Estimated by a model fitted to DFT

* Si, substitutional vanadium paired with substitutional Sn: ML-DFT-HSE06 (remark: shallow levels aren't counted) (0/-) CTL below the CBM 0.01 eV
* monoclinic ZrO<sub>2</sub>, Hf-Cl pair (Hf<sub>Zr</sub>–Cl<sub>O</sub>): ML-estimated DFT-HSE06 binding energy E<sub>b</sub> (energy released on pairing) for Cl<sub>O</sub><sup>•</sup> + Hf<sub>Zr</sub><sup>×</sup> -> (Cl<sub>O</sub>-Hf<sub>Zr</sub>)<sup>•</sup> 0 eV
* m-HfO<sub>2</sub>, Cu-Al pair (Cu<sub>i</sub>–Al<sub>Hf</sub>): ML-predicted DFT-HSE06 binding energy E<sub>b</sub> (energy released on pairing) for neutral pair from neutral constituents 5.22 eV
* 4H-SiC, diffusion of the Hf<sub>Si</sub>-V<sub>Si</sub> complex, q=-1: ML-estimated DFT-r2SCAN migration barrier 3.74 eV
* BN (F-43m), Mn on B's site next to Sn on B's site: surrogate DFT-HSE06 (remark: shallow levels aren't counted) (-/2-) CTL above the VBM 5.62 eV
* beta-Ga2O3 (C2/m), C on Ga's site next to Mo on Ga's site: surrogate DFT-HSE06 binding energy E<sub>b</sub> (energy released on pairing) for C<sub>Ga</sub><sup>•</sup> + Mo<sub>Ga</sub><sup>••</sup> -> (C<sub>Ga</sub>-Mo<sub>Ga</sub>)<sup>•••</sup> 0.04 eV
* α-SnO, F-Al pair (F<sub>O</sub>–Al<sub>Sn</sub>): ML-predicted DFT-HSE06 binding energy E<sub>b</sub> (energy released on pairing) for E<sub>F</sub> at the VBM -0.15 eV
* ordered crystalline InGaZnO<sub>4</sub>, Re<sub>i</sub> diffusion, q=+4: ML-DFT-HSE06 migration barrier 1.53 eV
* BeO (P63mc), Sb migration by the interstitial mechanism, wurtzite, charge +3: ML-DFT-r2SCAN migration barrier 2.45 eV
* bixbyite In<sub>2</sub>O<sub>3</sub>, La-Be pair (La<sub>In</sub>–Be<sub>In</sub>): ML-estimated DFT-HSE06 binding energy E<sub>b</sub> (energy released on pairing) for Be<sub>In</sub><sup>×</sup> + La<sub>In</sub><sup>×</sup> -> (Be<sub>In</sub>-La<sub>In</sub>)<sup>×</sup> 0.58 eV
* GaN, nitrogen divacancy (V<sub>N</sub>–V<sub>N</sub>): ML-estimated DFT-HSE06 binding energy E<sub>b</sub> (energy released on pairing) for V<sub>N</sub><sup>×</sup> + V<sub>N</sub><sup>•</sup> -> (V<sub>N</sub>-V<sub>N</sub>)<sup>•</sup> 0.46 eV
* rhombohedral LaAlO3 (R-3c), As on O's site next to Zn on Al's site: ML-DFT-HSE06 (remark: shallow levels aren't counted) (6+/4+) CTL above the VBM 0.65 eV
* α-quartz GeO<sub>2</sub>, Ag<sub>i</sub> diffusion, q=+2: surrogate DFT-r2SCAN migration barrier 0.28 eV
* zinc-blende GaAs (F-43m), Sc on Ga's site next to Si on Ga's site: ML-estimated DFT-HSE06 binding energy E<sub>b</sub> (energy released on pairing) for Sc<sub>Ga</sub><sup>×</sup> + Si<sub>Ga</sub><sup>•</sup> -> (Sc<sub>Ga</sub>-Si<sub>Ga</sub>)<sup>•</sup> 0.03 eV
* zircon-type ZrSiO<sub>4</sub>, vacancy-In pair (V<sub>Si</sub>–In<sub>Zr</sub>): ML-estimated DFT-HSE06 binding energy E<sub>b</sub> (energy released on pairing) for In<sub>Zr</sub><sup>×</sup> + V<sub>Si</sub><sup>×</sup> -> (In<sub>Zr</sub>-V<sub>Si</sub>)<sup>×</sup> 0.85 eV
* alpha-Al<sub>2</sub>O<sub>3</sub> (R-3c), F-Cd pair (F<sub>i</sub>–Cd<sub>Al</sub>): ML-estimated DFT-HSE06 binding energy E<sub>b</sub> (energy released on pairing) for neutral pair from neutral constituents 0.78 eV
* hexagonal La<sub>2</sub>O<sub>3</sub> (P-3m1), vacancy-P pair (V<sub>O</sub>–P<sub>O</sub>): ML-estimated DFT-HSE06 (remark: shallow levels aren't counted) (0/-) CTL above the VBM 4.43 eV
* GaP (F-43m), Pd migration by the interstitial mechanism, zinc-blende, charge +1: surrogate DFT-r2SCAN migration barrier 0.38 eV
* wurtzite AlN (P63mc), C on Al's site next to Na on Al's site: estimated DFT-HSE06 binding energy E<sub>b</sub> (energy released on pairing) for C<sub>Al</sub><sup>•</sup> + Na<sub>Al</sub><sup>•</sup> -> (C<sub>Al</sub>-Na<sub>Al</sub>)<sup>••</sup> 1.21 eV
* Ge, diffusion of the Li<sub>Ge</sub>-V<sub>Ge</sub> complex, q=-2: ML-DFT-HSE06 migration barrier 1.29 eV
* ordered Hf<sub>0.5</sub>Zr<sub>0.5</sub>O<sub>2</sub> (Pc), Cd-Ba pair (Cd<sub>Zr</sub>–Ba<sub>Zr</sub>), an ordered alloy: estimated DFT-HSE06 (remark: shallow levels aren't counted) (-/2-) CTL below the CBM 4.38 eV
* rutile TiO<sub>2</sub>, Fe<sub>i</sub> diffusion, q=+1: ML-DFT-HSE06 migration barrier 0.93 eV
* zinc-blende BAs, Mn<sub>i</sub> diffusion, q=+3: surrogate DFT-HSE06 migration barrier 1.96 eV
* zinc-blende InP (F-43m), Cd on In's site next to Nb on In's site: estimated DFT-HSE06 (remark: shallow levels aren't counted) (+/0) CTL above the VBM 1.05 eV
* zinc-blende Si<sub>0.5</sub>Ge<sub>0.5</sub> (F-43m), vacancy-Ag pair (V<sub>Si</sub>–Ag<sub>Si</sub>), an ordered alloy: estimated DFT-HSE06 (remark: shallow levels aren't counted) (0/-) CTL above the VBM 0.41 eV
* Cu2O (Pn-3m), Cl on O's site next to In on Cu's site: ML-predicted DFT-HSE06 binding energy E<sub>b</sub> (energy released on pairing) for E<sub>F</sub> at the VBM -1.12 eV
* beta-Si<sub>3</sub>N<sub>4</sub>, O-Fe pair (O<sub>i</sub>–Fe<sub>Si</sub>): ML-predicted DFT-HSE06 binding energy E<sub>b</sub> (energy released on pairing) for neutral pair from neutral constituents 0.79 eV
* MgO, Se-C pair (Se<sub>O</sub>–C<sub>Mg</sub>): ML-estimated DFT-HSE06 binding energy E<sub>b</sub> (energy released on pairing) for C<sub>Mg</sub>′′ + Se<sub>O</sub><sup>×</sup> -> (C<sub>Mg</sub>-Se<sub>O</sub>)′′ 2.08 eV
* alpha-CaF<sub>2</sub>, Cr-O pair (Cr<sub>i</sub>–O<sub>F</sub>): surrogate DFT-HSE06 binding energy E<sub>b</sub> (energy released on pairing) for O<sub>F</sub><sup>•</sup> + Cr<sub>i</sub><sup>•••</sup> -> (O<sub>F</sub>-Cr<sub>i</sub>)<sup>••••</sup> -0.94 eV
* Si2N2O (Cmc21), S migration by the interstitial mechanism, orthorhombic, charge +2: surrogate DFT-r2SCAN migration barrier 0.97 eV
* bixbyite Y<sub>2</sub>O<sub>3</sub>, S-S pair (S<sub>O</sub>–S<sub>O</sub>): estimated DFT-HSE06 (remark: shallow levels aren't counted) (5+/4+) CTL above the VBM 0.09 eV
* wurtzite ZnO (P63mc), Zr on Zn's site next to interstitial Li: surrogate DFT-HSE06 binding energy E<sub>b</sub> (energy released on pairing) for Zr<sub>Zn</sub><sup>••</sup> + Li<sub>i</sub><sup>•</sup> -> (Zr<sub>Zn</sub>-Li<sub>i</sub>)<sup>•••</sup> -0.95 eV